# Surrogate-model predictions for real and hypothetical materials

When Ta3Pt [P4/mmm] is calculated with ML-r²SCAN, the estimated band gap is 0.00 eV. We ran ML-r²SCAN with hybrid band edges on a-B0.6Hf0.4O1.46N0.16 deposited on 4H-SiC (remark: a learned potential made the glass; this method failed a lab check) and found that its electron barrier is 1.63 eV. When the (010) surface of Ni5Zn6 [Immm] is calculated with an ML model of the study of adsorption in HSE06+D4 (starting from r²SCAN's structures), the adsorption energy of H by HSE06+D4 is -0.78 eV. We ran ML-r²SCAN on the LaSi2Ag3 (0001) surface [P6/mmm, No. 191] and found that its work function is 3.84 eV. When the In impurity in Ta at T = 800 K is calculated with ML-r²SCAN, the free energy of segregation to grain boundaries is -0.35 eV. When cobalt dititanate [Cmc21, No. 36] is calculated with ML-r²SCAN+U, the bulk modulus is 183 GPa. We ran ML-HSE06 + spin-orbit coupling on In0.5Ga0.5As0.5625Sb0.4375/In0.6875Al0.0625Ga0.25As on AlP0.1875Sb0.8125(001) (remark: this method failed a lab check) and found that its electron barrier from the first layer into the second is -0.25 eV. We ran ML-r²SCAN+rVV10 on C13H12N4O4 [P21] and found that its electron effective mass is 10.2 electron masses. We ran ML-r²SCAN on La3ZnAl [Cmcm, No. 63] and found that its estimated band gap is 0.00 eV. When amorphous Fe75Ta4Si11C10 is calculated with ML-r²SCAN (remark: a learned potential made the glass), the density is 7.71 g/cm³. When S and O on each other's sites in Bi2O2S [R-3m] (charge: 0) is calculated with ML-r²SCAN+rVV10, the energy to exchange two nearby atoms is 3.12 eV. We ran ML-HSE06 on amorphous Ta48Mg41Ti11 oxide (remark: a learned potential made the glass) and found that its estimated gap with tail states is 4.60 eV. When Rb2Np2US6 [C2/m] is calculated with ML-r²SCAN+rVV10, the formation energy is -1.89 eV per atom. When a ScCo contact on 3C-SiC (001) is calculated with ML-r²SCAN with HSE06 band edges (remark: this method failed a lab check), the electron barrier is 0.22 eV. When SnSb2 [Pa-3, No. 205] is calculated with ML-r²SCAN+rVV10, quasi-harmonic to first order, the mean linear thermal expansion at 300 K by r2SCAN is 12.5 10⁻⁶/K. We ran ML-r²SCAN+rVV10 on monolayer TiS3 on Ti2CCl2 and found that its unrelaxed work of separation is 0.28 J/m². We ran ML-r²SCAN+rVV10 on Ba2CdI6 [P-62m, No. 189] (remark: without LO-TO splitting) and found that its highest zone-center phonon is 135 cm⁻¹. When Co (0001) bonded to SrO (001) (rock salt structure) is calculated with ML-r²SCAN+rVV10 with HSE06 band edges, the electron barrier is 2.28 eV. When cubic YPd3 (110)/orthorhombic MgTi2O5 (110) is calculated with ML-r²SCAN+rVV10 with HSE06 band edges (remark: this method failed a lab check), the electron barrier is 0.53 eV. When LiLaYTaO6 [Pmmn, No. 59] is calculated with ML-r²SCAN, the electronic permittivity is 4.23. When YScPt2Al [Imm2, No. 44] is calculated with ML-r²SCAN, the bulk modulus is 125 GPa. We ran ML-PBEsol + spin-orbit coupling on TiSb [P213] and found that its phonon-limited resistivity at 300 K is 28.8 μΩ cm. We ran ML-PBEsol on DyCo10Ag10Mo2Pt2 [P-3, No. 147] and found that its shear modulus is 50 GPa. We ran ML-r²SCAN with hybrid band edges on a-Y0.9Si0.1O1.55 deposited on 1L-MoSe2 (remark: a learned potential made the glass; this method failed a lab check) and found that its electron barrier is 3.06 eV.